Properties predicted by machine learning:

With ML-r²SCAN shifted to the HSE06 gap, we obtain for Na6GaSb3 in P-1 an onset of direct absorption at 1 per μm of 1.39 eV.

Calculations on Ag2Ba2Mg2S5 in C2/m with ML-r²SCAN shifted to the HSE06 gap yield an onset of direct absorption at 1 per μm of 2.90 eV.

Calculations on Cu3KS2 in C2/m with ML-r²SCAN shifted to the HSE06 gap yield an onset of direct absorption at 1 per μm of 1.62 eV.

With ML-r²SCAN shifted to the HSE06 gap, we obtain for F6Hg2Pd in P-31m an onset of direct absorption at 1 per μm of 2.96 eV.

Calculations on CaCuHO5P in P2_12_12_1 with ML-r²SCAN shifted to the HSE06 gap yield an onset of direct absorption at 1 per μm of 4.12 eV.

With ML-r²SCAN+rVV10 shifted to the HSE06 gap, we obtain for C8H10FTeO4 in C2 an onset of direct absorption at 1 per μm of 4.32 eV.

Calculations on LaLu4MnBiMoO12 in P-1 with ML-r²SCAN+U shifted to the HSE06 gap yield an onset of direct absorption at 1 per μm of 2.11 eV.

Calculations on C8H12N6FeO6 in P2_1/c with ML-r²SCAN+rVV10 shifted to the HSE06 gap yield an onset of direct absorption at 1 per μm of 2.90 eV.

With ML-r²SCAN shifted to the HSE06 gap, we obtain for S4Y2Zn thiospinel an onset of direct absorption at 1 per μm of 2.40 eV.

Calculations on F5FrRe in Immm with ML-r²SCAN shifted to the HSE06 gap yield an onset of direct absorption at 1 per μm of 4.27 eV.

Calculations on K2RbPb3I3O18 in Cmc21 with ML-r²SCAN shifted to the HSE06 gap yield an onset of direct absorption at 1 per μm of 3.17 eV.

With ML-r²SCAN+rVV10 shifted to the HSE06 gap, we obtain for Cl6HgSnTh in P312 an onset of direct absorption at 1 per μm of 3.60 eV.

With ML-r²SCAN+rVV10 shifted to the HSE06 gap, we obtain for BaCuLaSe3 in P2_1/m an onset of direct absorption at 1 per μm of 2.30 eV.

Calculations on Sr3PbF8 in I4/mmm with ML-r²SCAN shifted to the HSE06 gap yield an onset of direct absorption at 1 per μm of 7.11 eV.

Calculations on Be2CsKNa4O5 in P4_2/mnm with ML-r²SCAN shifted to the HSE06 gap yield an onset of direct absorption at 1 per μm of 4.80 eV.

Calculations on Ca2P3 in P2/c with ML-r²SCAN shifted to the HSE06 gap yield an onset of direct absorption at 1 per μm of 1.66 eV.

Calculations on BTa7O19 in P-6c2 with ML-r²SCAN shifted to the HSE06 gap yield an onset of direct absorption at 1 per μm of 4.79 eV.

With ML-r²SCAN+rVV10 shifted to the HSE06 gap, we obtain for Ba2GeS2Se2 in P21/m an onset of direct absorption at 1 per μm of 3.20 eV.

With ML-r²SCAN shifted to the HSE06 gap, we obtain for Ga3O11TaTi2 in Pmc2_1 an onset of direct absorption at 1 per μm of 4.68 eV.

Calculations on Na2BaSiS4 in I-42m with ML-r²SCAN+rVV10 shifted to the HSE06 gap yield an onset of direct absorption at 1 per μm of 4.64 eV.

Calculations on C12H15Cl2NO4 in P-1 with ML-r²SCAN+rVV10 shifted to the HSE06 gap yield an onset of direct absorption at 1 per μm of 3.91 eV.

With ML-r²SCAN+rVV10 shifted to the HSE06 gap, we obtain for Br3ClRb4 in Pm-3m an onset of direct absorption at 1 per μm of 5.74 eV.

With ML-r²SCAN+rVV10 shifted to the HSE06 gap, we obtain for Mg2Zn2O3(OH)2 in P-3m1 an onset of direct absorption at 1 per μm of 4.19 eV.

Calculations on Rb2Pu2ZrS6 in C2/m with ML-r²SCAN+rVV10 shifted to the HSE06 gap yield an onset of direct absorption at 1 per μm of 2.39 eV.

Calculations on potassium hexahydroxostannate(IV) in R-3 with ML-r²SCAN+rVV10 shifted to the HSE06 gap yield an onset of direct absorption at 1 per μm of 5.90 eV.

With ML-r²SCAN shifted to the HSE06 gap, we obtain for Ca2O10TeV2 in Pbca an onset of direct absorption at 1 per μm of 4.37 eV.

With ML-r²SCAN shifted to the HSE06 gap, we obtain for Mg2O6SrTe in P-1 an onset of direct absorption at 1 per μm of 5.34 eV.

Calculations on Ca5Ge3Ni5O20Si2 in P1 with ML-r²SCAN+U shifted to the HSE06 gap yield an onset of direct absorption at 1 per μm of 4.88 eV.

Calculations on C18H22Cl4N10O3Ir2 in C2/m with ML-r²SCAN+rVV10 shifted to the HSE06 gap yield an onset of direct absorption at 1 per μm of 2.71 eV.

Calculations on K2BiMoO4(PO4) in Ibca with ML-r²SCAN shifted to the HSE06 gap+SOC yield an onset of direct absorption at 1 per μm of 4.50 eV.

Calculations on K2Zn3Cd3Hg6S14 in Cm with ML-r²SCAN+rVV10 shifted to the HSE06 gap yield an onset of direct absorption at 1 per μm of 1.56 eV.

With ML-r²SCAN+rVV10 shifted to the HSE06 gap, we obtain for Cl6LiPu in P-31m an onset of direct absorption at 1 per μm of 2.37 eV.